Estimates, from a fitted model

For each compound: ML-estimated volume per atom [Å³ per atom]; ML-estimated thermal conductivity [W/(m K)]
LiTb3H8: 10.58 25.4
K2CuSi4S10 (space group P21/m): 23.7 1.26
SrFe2Sb2O8F2: 12.98 2.97
Cs3H4C6SCl9O3: 21.2 0.80
GdCrHO5: 12.26 2.11
PrCrTeO6 (space group P-31c): 13.01 4.28
NiAs8Se2S3F5: 21.2 1.35
Na2Fe2Mo5O15: 11.77 2.72
NaGdH2Se2O9: 12.98 1.60
LiNiTaH2O5 (space group Pca21): 9.02 2.42
YGd5Sn3: 28.8 2.88
H24PdN8Br2: 9.68 2.13
SrTbAgTe3: 30.5 0.84
BaP2H8C2O6: 11.00 1.25
Cs2CaSiSe4: 34.1 0.63
Ge3P: 21.2 8.2
SrCrTe4O10: 15.35 1.20
Rb2V2RuBr15: 31.4 0.53
Ag2Te2H6C4O7F6: 13.16 0.90
KSe4BCl4O12: 18.40 1.48
In2FeTe4: 32.1 1.67
K9VC3GaCl3O: 26.6 1.02
Pb2Mo4O7: 13.54 3.83
Pd15Pr2Si7 (space group Pm-3m): 15.45 12.6